Output of a DFT surrogate for known or invented materials (not simulated directly)

formula	space group	case	method	remark	result
single-layer GeS contacted by As (011̄2)	-	-	ML-r2SCAN+rVV10 with HSE06 band edges	this method failed a lab check	electron Schottky barrier 1.30 eV
Sc2TiO5	I-4	-	ML-DD-r2SCANH with spin-orbit coupling	-	estimated band gap 5.59 eV
single-layer GeS contacted by MoSi₂ (110)	-	-	ML-r2SCAN+rVV10	-	unrelaxed W_sep 1.44 J/m²
GaLiGe	P6₃mc, #186	(0001) facet	ML-r2SCAN+rVV10	-	surface energy γ 0.78 J/m²